Approximate values from a learned model for possibly hypothetical materials:

1. PtY6As2S3 in C2/m: ML-DFT-r2SCAN interband ε_2 at 1 eV 20